Estimated by a model fitted to DFT

{"compound": "zinc-blende cadmium(II) telluride", "system": "Si interstitial migration, neutral charge state", "method": "ML-estimated r2SCAN", "migration barrier [eV]": 0.55}
{"compound": "rutile tin(IV) oxide", "system": "diffusion of O-site As via O vacancies, 1+ charge state", "method": "ML-r2SCAN", "migration barrier [eV]": 2.51}
{"compound": "wurtzite beryllium monoxide", "system": "Ta interstitial migration, 1+ charge state", "method": "ML-estimated r2SCAN", "migration barrier [eV]": 1.98}
{"compound": "zinc-blende ZnTe", "system": "Mo interstitial migration, 2+ charge state", "method": "surrogate HSE06", "migration barrier [eV]": 1.18}